ML estimates for known or invented materials (not first-principles results)

We ran ML-r2SCAN+rVV10 on InZnTe2 (I-42d, no. 122) and found that its C_abs/V of a small sphere in water (400–700 nm) is 6.68 μm²/μm³.
When CaCoSr (I41md) is calculated with ML-r²SCAN, the C_abs/V of a small sphere in water (400–700 nm) is 31.0 μm²/μm³.